Values estimated by a neural network for real and hypothetical materials

Within ML-HSE06 + SOC, the interface of GaP0.125As0.875 with In0.5625Al0.4375As0.4375P0.5625, pseudomorphic on In0.375Ga0.625As(001) (remark: this method failed a lab check) is found to have a valence band offset ΔE_v (positive if lower in the second layer) of 0.55 eV.
Within ML-HSE06 + SOC, In0.1875Al0.0625Ga0.75As/InAs0.3125P0.6875 on GaAs(001) (remark: this method failed a lab check) is found to have a valence band offset ΔE_v (positive if lower in the second layer) of 0.10 eV.